Estimates, from a fitted model

Columns: ML-estimated compressional wave velocity [km/s]; ML-estimated melting point [K]; ML-estimated Hill shear modulus [GPa]; ML-estimated enthalpy of formation ΔH_f [eV/atom]
Cs3GaSb2: 2.24, 853, 6.5, -0.55
TiZnP2Pd2: 5.4, 1326, 55, -0.75
K1.48Sr0.09Al0.52Si2.91O8: 6.2, 1409, 34.9, -3.07
orthorhombic CSN (Pmmn, #59): 3.46, 328, 5.7, 0.52
ScI3: 2.47, 1009, 9.2, -1.40
RbEu(CoAs)4: 3.76, 1354, 32.9, -0.54
Mg2SiSnTe3As6: 3.60, 972, 21.0, -0.35
trigonal Cd3O2 (P-3m1, #164): 4.09, 1123, 29.8, -0.96
Cs2SiBr2Cl4: 2.20, 648, 5.2, -1.77
CsEuSe2: 2.98, 1406, 15.7, -1.81
Mg2Si0.39Hg0.06Sn0.54Bi0.01: 5.5, 1113, 37.0, -0.24
CoP2W2: 5.7, 1866, 119, -0.43
BaEu2Sb4Zn3: 3.37, 1310, 22.7, -0.80
ZnZrNi2As2: 5.1, 1382, 52, -0.67
SrMgC2O6: 6.4, 1340, 40.4, -2.43
Li2GeS3: 4.84, 1013, 17.1, -1.04